Surrogate-model predictions

fcc Cu (110)/orthorhombic AlInN$_{2}$ (110) [wurtzite (10-10)]; ML-r²SCAN+rVV10 (remark: this method failed a lab check: work of separation); work of separation: 2.11 J/m²
Li (110)/Sr-terminated cubic perovskite-structured SrVO$_{3}$ (001); ML-r²SCAN+rVV10 (remark: this method has passed no lab check, and failed one on pairs that react); work of separation: 0.9 J/m²
rhombohedral RbErO$_{2}$ (10-14)/monoclinic Sr$_{2}$B$_{2}$O$_{5}$ (001); ML-r²SCAN+rVV10; work of separation: 1.04 J/m²
orthorhombic YSi (001)/delafossite PtCoO$_{2}$ (0001); ML-r²SCAN+rVV10; work of separation: 5.04 J/m²
L21 Co$_{2}$FeAl (100)/monoclinic Ni$_{3}$Sn$_{4}$ (100); ML-r²SCAN+rVV10; work of separation: 3.59 J/m²
Pm-3m VIr3(100) on Fd-3m TiW(111) [bcc (111)]; ML-r²SCAN+rVV10; work of separation: 5.77 J/m²
Pd (001)/TaN-terminated TaN (0001) (ε-TaN type); ML-r²SCAN+rVV10 (remark: this method has passed no lab check, and failed one on pairs that react); work of separation: 2.65 J/m²
Ca (111)/pseudobrookite-structured Ta$_{3}$N$_{5}$ (110); ML-r²SCAN+rVV10 (remark: this method failed its lab check); work of separation: 1.88 J/m²
Im-3m Mo(111) on I4/mmm TaNi2(110); ML-r²SCAN+rVV10; work of separation: 4.97 J/m²
antiperovskite Ti$_{3}$AlN (100)/β-Mo$_{2}$N (100); ML-r²SCAN+rVV10; work of separation: 4.78 J/m²
cubic PbS (100)/cubic MgAl$_{2}$O$_{4}$ (100); ML-r²SCAN+rVV10; work of separation: 1.25 J/m²
Pt3Sn(111) on LiAlO2(100) (γ-LiAlO2 structure); ML-r²SCAN+rVV10 (remark: this method failed a lab check: a work of adhesion's change between two substrates); work of separation: 0.68 J/m²
Pnnm FeP2(010) on Pca21 HfO2(110); ML-r²SCAN+rVV10; work of separation: 1.44 J/m²
hexagonal MoC (10-10)/orthorhombic YSi (111); ML-r²SCAN+rVV10; work of separation: 3.27 J/m²
Pmmn TaNi3(010) on F-43m TmNiSb(110); ML-r²SCAN+rVV10 (remark: this method failed a lab check: work of separation); work of separation: 3.35 J/m²
cubic Co$_{2}$MnGa (111)/tetragonal TiAl$_{3}$ (001); ML-r²SCAN+rVV10; work of separation: 4.57 J/m²